Predictions of a model fitted to DFT for known or invented materials.

ML-DFT-r2SCAN run on Ru (P63/mmc), Fe as a dilute alloying solute finished: E_sol relative to the pure solute element = 0.42 eV